Estimates, from a fitted model

# ML-estimated band gap [electronvolts]; ML-estimated Young modulus [GPa]; ML-estimated thermal conductivity [W/(cm K)]; ML-estimated volume modulus [GPa]; ML-estimated volume per atom [Å³]
Cd0.88Hg0.12Se is 1.24 43.2 0.019 52 28
KSbTe0.08Se1.92 is 1.38 24.7 0.0070 17.7 31
CsCe2Cu0.3Ag0.7Se4 is 1.60 45.6 0.0073 36.3 30
V2B4O11 (P-1, No. 2) is 3.04 62 0.049 30.3 11.9
thallium(III) sulfide (C2/c, No. 15) is 1.65 25.5 0.0078 24.2 26
SbF5 is 6.38 34.3 0.026 14.2 15.1
CsMg0.1Hg1.9Br5 is 2.95 17.0 0.0027 14.0 35
C4TeCl0.02Br3.98N2 is 2.88 12.3 0.016 9.3 24